ML-r2SCAN gives trigonal Cs3AcTa2O8 (space group P-3m1) an estimated bandgap of 4.93 eV.
ML-r2SCAN+rVV10 predicts that non-crystalline GeO2-SnO2-ZnO (molar ratio 82:10:8) (remark: a learned potential made the glass) has a formation energy relative to the pure elements of -1.68 eV per atom.
ML-DD-RSH-CAM predicts that Pd incorporated on the Hf sublattice (Pd(Hf)) in orthorhombic hafnium(IV) oxide (HfO2) (space group Pca2_1) (remark: further charges may be stable) has a (+/0) thermodynamic transition level above the valence band edge of 1.35 eV.
ML-HSE06 predicts that triclinic Ba3Na2LiRu3F18 (space group P1) has a high-frequency relative permittivity of 2.43.
ML-PBEsol predicts that hexagonal HfIn2BiO4 (space group P6_3mc) has an estimated bandgap of 0.00 eV.
ML-r2SCAN+rVV10 with HSE06 band edges gives the orthorhombic BaNb2O6(010)/monoclinic Y2SiO5(20-1) heterojunction a valence-band offset (BaNb2O6 minus Y2SiO5) of -0.27 eV.
ML-r2SCAN gives a neutral vacancy on the Te sublattice (v(Te)) in monoclinic Au2V3TeIr6 (space group Pm) (at the Te-rich extreme) an E_form of 1.57 eV.
ML-r2SCAN gives tetragonal Mg2RhSn2 (space group I4_1/amd) a formation energy per atom of -0.37 eV per atom.
ML-r2SCAN+rVV10 predicts that trigonal CaC2MgTe2O12 (space group P-3) has a K0 of 89 GPa.
ML-r2SCAN predicts that a Hf electrode on a-HfSiO4, with 4.5 interfacial O atoms per nm² (remark: a learned potential made the glass; this method failed a lab check) has an effective work function of 3.88 eV.
ML-r2SCAN predicts that a NiSb contact on BP(001) has an interface energy per unit area of 1.12 J/m2.
ML-r2SCAN+rVV10 predicts that tetragonal BaPb4Se5 (space group I4/mmm) has a mh* of 0.252 m_e.
ML-r2SCAN predicts that the (0 0 1) face of monoclinic K2PuS3 (space group C2/m) has a valence band maximum below the vacuum level of 3.11 eV.
ML-r2SCAN+rVV10 gives hexagonal ZnO(10-10) on rhombohedral RbYS2(10-14), fit 2 (remark: this method failed a lab check) a work of separation per unit area of 1.03 J/m2.
ML-HSE06+SOC predicts that In0.125Al0.125Ga0.75Sb/Hg0.25Zn0.5Cd0.25Te on GaSb(001) (remark: this method failed a lab check) has a valence-band offset (In0.125Al0.125Ga0.75Sb minus Hg0.25Zn0.5Cd0.25Te) of 0.42 eV.
ML-r2SCAN gives a neutral vacancy on the O sublattice (V(O)) in orthorhombic Ca5Ga6O14 (space group Cmc2_1) (at the O-rich extreme) an E_form of 4.10 eV.
ML-r2SCAN predicts that Ba2InPaO6 (space group R-3) has a CBM effective mass of 22.7 m_e.
ML-r2SCAN with HSE06 band edges gives Ni incorporated on the Ga sublattice (Ni(Ga)) in monoclinic CuGa3P2Se2 (space group C2) (at the chemical potential limit most favorable to the defect) (remark: further charges may be stable) an energy of defect formation with the Fermi level at the gap centre of 0.90 eV.
ML-r2SCAN predicts that Hf4Ti2Mn3Rh3 (space group Pca21) has a plasma frequency ωp of 2.26 eV.
ML-r2SCAN+rVV10 predicts that the (1 1 0) face of tetragonal Sr4Bi2O (space group I4/mmm) has a valence band maximum below the vacuum level of 2.41 eV.
ML-r2SCAN gives the (001) surface of TlSn6P2Pd2Rh3 (space group I4/mmm) a work function φ of 3.99 eV.
ML-r2SCAN+U predicts that trigonal Ba3Mn2ScO9 (space group P-3m1) has a plasma frequency ωp of 1.25 eV.
ML-r2SCAN predicts that hexagonal ScV12GeSb3P2 (space group P6_3/mmc) (remark: without LO-TO splitting) has an ω_max(Γ) of 434 cm^-1.
ML-r2SCAN+U predicts that cubic CaMn7Rh16O32 (space group P-43m) has a K0 of 191 GPa.
ML-PBEsol gives cubic gadolinium monosulfide (GdS) (space group Fm-3m) a ρ(300 K) of 20.0 uOhm cm.
an ML model of a dielectric-dependent hybrid+SOC predicts that the β-Al0.25In0.5Ga1.25O3–β-Al1.5In0.25Ga0.25O3 heterointerface, pseudomorphic on β-AlGaO3(010) (remark: this method failed a lab check) has a valence-band offset (β-Al0.25In0.5Ga1.25O3 minus β-Al1.5In0.25Ga0.25O3) of 0.41 eV.
ML-r2SCAN and r2SCAN+rVV10 predicts that rhombohedral Ca3InN3 (space group R3) has a high-frequency relative permittivity of 6.09.
ML-r2SCAN with hybrid band edges predicts that the a-B0.7Si0.3O1.65/WSe2 monolayer insulator-semiconductor interface (remark: a learned potential made the glass; this method failed a lab check) has a conduction-edge offset (B0.7Si0.3O1.65 minus WSe2) of 2.78 eV.
ML-r2SCAN with HSE06 band edges predicts that Mg incorporated on the Li sublattice (Mg(Li)) in monoclinic LiBa2ReN4 (space group P2_1/m) (at the chemical potential limit most favorable to the defect) (remark: further charges may be stable) has an energy of defect formation with the Fermi level at the gap centre of -0.91 eV.
ML-r2SCAN+rVV10 predicts that a Ga(010)/HfN(001) stack (remark: this method failed a lab check) has an interface separation energy of 2.11 J/m2.
ML-r2SCAN predicts that orthorhombic Sc3SnN (space group Cmmm) has a plasma frequency ωp of 2.75 eV.
ML-r2SCAN gives a-SiO2/a-HfO2 (oxide layer: 75% Gd + 25% Sc) (remark: a learned potential made the glass; this method failed a lab check; the HfO2 is largely crystalline) a threshold voltage shift of -0.380 V.